Estimated by a model fitted to DFT

crystal & functional & remark & result \\
\hline
film of cubic PbTe(110) on cubic CaTe(100) & estimated r²SCAN+rVV10 & - & work per unit area to separate the interface into two free surfaces 0.48 J/m2 \\
film of hexagonal TaSi2(10-11) on tetragonal BaS3(100) & estimated r²SCAN+rVV10 & this method failed a lab check: work of separation & work per unit area to separate the interface into two free surfaces 1.74 J/m2 \\
P42/mnm MgSb2O6(001) on R-3c AlF3(10-14) & estimated r²SCAN+rVV10 & - & work per unit area to separate the interface into two free surfaces 1.52 J/m2 \\
P4/mmm Ca3BN3(110) on Pnna BiTaO4(010) & estimated r²SCAN+rVV10 & - & work per unit area to separate the interface into two free surfaces 0.83 J/m2 \\
Ca(001) on HfO2(100) (polar orthorhombic hafnia structure) & estimated r²SCAN+rVV10 & this method failed a lab check: a work of adhesion's change between two substrates & reversible work per unit area to separate the interface into two free surfaces 1.53 J/m2 \\
film of cubic ScS(100) on hexagonal YSi2(10-11) & estimated r²SCAN+rVV10 & - & work per unit area to separate the interface into two free surfaces 0.92 J/m2 \\
film of orthorhombic IrGe(011) on trigonal Sb2Te(0001) & estimated r²SCAN+rVV10 & - & work per unit area to separate the interface into two free surfaces 1.09 J/m2 \\
film of hexagonal TaB2(0001) on orthorhombic Cs2S3(010) & estimated r²SCAN+rVV10 & this method failed a lab check: work of separation & work per unit area to separate the interface into two free surfaces 0.54 J/m2 \\
film of tetragonal MnPd(101) on tetragonal CaWO4(101) & estimated r²SCAN+rVV10 & this method failed a lab check: work of separation & work per unit area to separate the interface into two free surfaces 0.88 J/m2 \\
film of orthorhombic TiGe2(010) on orthorhombic Rb2P3(001) & estimated r²SCAN+rVV10 & this method failed a lab check: work of separation & work per unit area to separate the interface into two free surfaces 0.45 J/m2 \\
film of rhombohedral TlSbTe2(0001) on hexagonal CdSe(0001)A & estimated r²SCAN+rVV10 & - & work per unit area to separate the interface into two free surfaces 0.28 J/m2 \\
film of cubic PrMg2(111) on cubic LuMg(111) & estimated r²SCAN+rVV10 & - & work per unit area to separate the interface into two free surfaces 1.87 J/m2 \\
film of cubic CoSi(110) on cubic PdSb2(110) & estimated r²SCAN+rVV10 & - & work per unit area to separate the interface into two free surfaces 2.26 J/m2 \\
film of tetragonal Sn(100) on hexagonal MoSe2(0001) & estimated r²SCAN+rVV10 & this method failed a lab check: work of separation & work per unit area to separate the interface into two free surfaces 0.43 J/m2 \\
Pm-3m TmAu(110) on F-43m ZnTe(110) & estimated r²SCAN+rVV10 & this method failed a lab check: work of separation & work per unit area to separate the interface into two free surfaces 1.37 J/m2 \\
film of cubic Si(111) on trigonal Nd2O3(0001) & estimated r²SCAN+rVV10 & - & work per unit area to separate the interface into two free surfaces 1.45 J/m2 \\